Learned estimates of DFT results (not first-principles results).

With ML-r2SCAN with HSE06 band edges, we obtain for C on O's site in Pb4TiGe3O12 in R3m (remark: further charges may be stable) a (+/0) donor level above the valence band of 1.9 eV.

Calculations on a N$_{As}$ center in Ba$_{2}$SrAs$_{4}$ in Fdd2 with ML-r2SCAN+rVV10 with HSE06 band edges (remark: further charges may be stable) yield a (+/0) donor level above the valence band of 0.4 eV.

Calculations on a W$_{Ta}$ center in Ta$_{9}$VO$_{25}$ in I$\bar{4}$ with ML-HSE (remark: further charges may be stable) yield a (+/0) donor level above the valence band of 3.2 eV.

Calculations on a V$_{K}$ center in KTaS$_{4}$ in P3$_{1}$ with ML-DD-RSH-CAM (remark: further charges may be stable) yield a (+/0) donor level above the valence band of 0.3 eV.

Calculations on a Sb$_{In}$ center in ordered In$_{0.75}$Ga$_{0.25}$Sb in I$\bar{4}$2m with ML-r2SCAN+rVV10 with HSE06 band edges (remark: further charges may be stable) yield a (+/0) donor level above the valence band of 0.4 eV.

Calculations on a Se$_{Mg}$ center in Mg$_{2}$Zn$_{4}$Se$_{3}$O$_{3}$ in Cc with ML-DD-RSH-CAM (remark: further charges may be stable) yield a (+/0) donor level above the valence band of 1.4 eV.

Calculations on a V$_{Te}$ center in LaGaTeO$_{6}$ in P$\bar{3}$1c with ML-HSE (remark: further charges may be stable) yield a (+/0) donor level above the valence band of 2.2 eV.

Calculations on P on Si's site in Sr2Si in Pnma with ML-DD-RSH-CAM (remark: further charges may be stable) yield a (+/0) donor level above the valence band of 0.8 eV.

Calculations on a Fe$_{Be}$ center in Zn$_{2}$BeO$_{3}$ in Imm2 with ML-DD-RSH-CAM (remark: further charges may be stable) yield a (+/0) donor level above the valence band of 3.8 eV.

Calculations on Be on Ag's site in Ag2BeSnSe4 in I-4 with ML-r2SCAN with HSE06 band edges (remark: further charges may be stable) yield a (+/0) donor level above the valence band of 1.4 eV.

Calculations on a P$_{Si}$ center in Cu$_{2}$SiSeS$_{2}$ in Imm2 with ML-DD-RSH-CAM (remark: further charges may be stable) yield a (+/0) donor level above the valence band of 0.7 eV.

With ML-DD-RSH-CAM, we obtain for a Zr$_{Y}$ center in YZn$_{3}$N$_{3}$ in P6$_{3}$/mmc (remark: further charges may be stable) a (+/0) donor level above the valence band of 2.1 eV.

Calculations on a vanadium substitutional on tin in tin niobate in C2/c with ML-HSE (remark: further charges may be stable) yield a (+/0) donor level above the valence band of 1.3 eV.

With ML-HSE, we obtain for interstitial O in AlO(OH) in P63mc (remark: further charges may be stable) a (+/0) donor level above the valence band of 1.4 eV.

With ML-HSE, we obtain for interstitial H in MoTe2 in P63/mmc (remark: further charges may be stable) a (+/0) donor level above the valence band of 1.0 eV.

Calculations on F vacancy in AgCu2F8 in I222 with ML-DD-RSH-CAM (remark: further charges may be stable) yield a (+/0) donor level above the valence band of 2.3 eV.

Calculations on a Sc$_{P}$ center in sodium monophosphide in P2$_{1}$2$_{1}$2$_{1}$ with ML-HSE (remark: further charges may be stable) yield a (+/0) donor level above the valence band of 0.6 eV.

Calculations on an O$_{i}$ center in dibarium titanate in P2$_{1}$/c with ML-DD-RSH-CAM (remark: further charges may be stable) yield a (+/0) donor level above the valence band of 1.8 eV.

Calculations on a Cr$_{In}$ center in ordered In$_{0.5}$Al$_{0.5}$P in P$\bar{4}$m2 with ML-r2SCAN with HSE06 band edges (remark: further charges may be stable) yield a (+/0) donor level above the valence band of 0.5 eV.

Calculations on an Al$_{Ti}$ center in SrTiSiO$_{5}$ in C2/c with ML-r2SCAN with HSE06 band edges (remark: further charges may be stable) yield a (+/0) donor level above the valence band of 0.9 eV.

Calculations on a H$_{i}$ center in ordered Sc$_{2}$Se$_{0.5}$S$_{2.5}$ in C2/m with ML-r2SCAN with HSE06 band edges (remark: further charges may be stable) yield a (+/0) donor level above the valence band of 0.9 eV.

Calculations on a V$_{S}$ center in calcium monosulfide in Fm$\bar{3}$m with ML-r2SCAN+rVV10 with HSE06 band edges (remark: further charges may be stable) yield a (+/0) donor level above the valence band of 2.7 eV.

Calculations on a v$_{O}$ center in VAsO$_{4}$ in Pnna with ML-DD-RSH-CAM (remark: further charges may be stable) yield a (+/0) donor level above the valence band of 2.8 eV.

Calculations on a Mo$_{As}$ center in gallium monoarsenide in F$\bar{4}$3m with ML-HSE (remark: further charges may be stable) yield a (+/0) donor level above the valence band of 0.3 eV.